Q: What does ML-r2SCAN give for a-Ge0.49Al0.42Y0.09Ox (remark: a learned potential made the glass)?
A: The E_form is -2.64 eV per atom.

Task: estimate the ML-r2SCAN+D3 result for amorphous As16Se84 (remark: a learned potential made the glass).
Answer: E_form 0.05 eV per atom

Task: estimate the ML-r2SCAN result for a-Mg27.5Si16.1O49.6N6.8 (remark: a learned potential made the glass).
Answer: E_form -2.67 eV per atom

Q: What does ML-r2SCAN+D3 give for amorphous As26Ge10Te59Sb5 (remark: a learned potential made the glass)?
A: The E_form is 0.09 eV per atom.

Task: estimate the ML-r2SCAN result for a-La0.4Si0.27Ti0.23Mg0.1Ox (remark: a learned potential made the glass).
Answer: E_form -3.34 eV per atom

Q: What does ML-r2SCAN give for amorphous Sr49Si38Al13 oxynitride with 30% N (remark: a learned potential made the glass)?
A: The E_form is -2.55 eV per atom.

Q: What does ML-r2SCAN+D3 give for amorphous Ge20As19Te36Se25 (remark: a learned potential made the glass)?
A: The E_form is 0.01 eV per atom.

Q: What does ML-r2SCAN give for a-Ga0.97Ti0.03Ox (remark: a learned potential made the glass)?
A: The E_form is -2.26 eV per atom.

Task: estimate the ML-r2SCAN+D3 result for a-Te0.67Si0.21Ga0.12 (remark: a learned potential made the glass).
Answer: E_form -0.05 eV per atom

Task: estimate the ML-r2SCAN result for a-Ge0.49Sr0.27Al0.24Ox (remark: a learned potential made the glass).
Answer: E_form -2.65 eV per atom

Task: estimate the ML-r2SCAN result for amorphous silicon yttrium oxynitride (Si0.86Y0.14O1.197N0.489) (remark: a learned potential made the glass).
Answer: E_form -2.40 eV per atom

Task: estimate the ML-r2SCAN+D3 result for a-Se0.56Ge0.24Si0.14Ga0.06 (remark: a learned potential made the glass).
Answer: E_form -0.27 eV per atom

Q: What does ML-r2SCAN give for amorphous Al40Ge36Y24 oxide (remark: a learned potential made the glass)?
A: The E_form is -2.89 eV per atom.

Task: estimate the ML-r2SCAN+D3 result for amorphous As26Se37Sb37 (remark: a learned potential made the glass).
Answer: E_form -0.05 eV per atom

Q: What does ML-r2SCAN give for a-Sr0.4Mg0.38Si0.22Ox (remark: a learned potential made the glass)?
A: The E_form is -3.04 eV per atom.

Task: estimate the ML-r2SCAN+D3 result for a-Se0.82Ga0.18 (remark: a learned potential made the glass).
Answer: E_form -0.18 eV per atom

Task: estimate the ML-r2SCAN result for a-Al0.52Si0.3La0.18Ox (remark: a learned potential made the glass).
Answer: E_form -3.19 eV per atom

Task: estimate the ML-r2SCAN+D3 result for a-S0.4Ge0.31As0.29 (remark: a learned potential made the glass).
Answer: E_form -0.09 eV per atom

Task: estimate the ML-r2SCAN result for a-Ti0.52La0.24Ta0.24Ox (remark: a learned potential made the glass).
Answer: E_form -3.02 eV per atom

Task: estimate the ML-r2SCAN result for a-Si0.37Sc0.32Al0.26Y0.05Ox (remark: a learned potential made the glass).
Answer: E_form -3.25 eV per atom

Q: What does ML-r2SCAN give for a-Si0.47Ta0.31Sc0.22Ox (remark: a learned potential made the glass)?
A: The E_form is -3.07 eV per atom.

Task: estimate the ML-r2SCAN result for amorphous tantalum silicon strontium oxynitride (Ta0.45Si0.32Sr0.23O1.33N0.443) (remark: a learned potential made the glass).
Answer: E_form -2.53 eV per atom

Q: What does ML-r2SCAN give for a-Si0.45Ti0.3Ca0.25Ox (remark: a learned potential made the glass)?
A: The E_form is -3.09 eV per atom.

Task: estimate the ML-r2SCAN result for a-Ta0.4Si0.3Ti0.19Y0.11Ox (remark: a learned potential made the glass).
Answer: E_form -3.02 eV per atom